Surrogate-model predictions

{"compound": "zinc-blende ZnSe", "system": "zinc-vacancy-assisted migration of zinc-site hafnium, q=0", "method": "ML-predicted r²SCAN", "migration barrier [eV]": 1.61}